Estimated by a model fitted to DFT

Within ML-r2SCAN+rVV10, Pd3S(001) on top of Pb(100) is found to have a W_sep of 2.33 J m-2.

Within ML-r2SCAN+rVV10, Sr(0001) on top of Tm(0001) is found to have a W_sep of 1.48 J m-2.

R-3m PtCoO2(01-12) on Fm-3m TiC(100) was studied in ML-r2SCAN+rVV10, where its W_sep equals 1.52 J m-2.

MgCu2(111) on top of Au(111) was studied in ML-r2SCAN+rVV10, where its W_sep equals 2.96 J m-2.

NbGe2(10-10) on top of PaN(100) was studied in ML-r2SCAN+rVV10, where its W_sep equals 2.45 J m-2.

Within ML-r2SCAN+rVV10, Sc3InN(111) on top of Hf2S(0001) is found to have a W_sep of 3.67 J m-2.

Within ML-r2SCAN+rVV10, PrPt2(100) on top of K2HgO2(001) (remark: this method failed a lab check: work of separation) is found to have a W_sep of 1.3 J m-2.

Ru(10-11) on top of Ta2GaC(0001) was studied in ML-r2SCAN+rVV10, where its W_sep equals 6.05 J m-2.

Within ML-r2SCAN+rVV10, Cs2HgO2(001) on top of KGa3(112) is found to have a W_sep of 0.41 J m-2.

Pt2B(0001) on top of AlSb(111)B was studied in ML-r2SCAN+rVV10 (remark: this method failed a lab check: work of separation), where its W_sep equals 2.53 J m-2.

Within ML-r2SCAN+rVV10, HfTe5(010) on top of Ti2O(0001) is found to have a W_sep of 2.05 J m-2.

Within ML-r2SCAN+rVV10, Ga2AsP(100) [zincblende (110)] on top of SnO(001) is found to have a W_sep of 0.5 J m-2.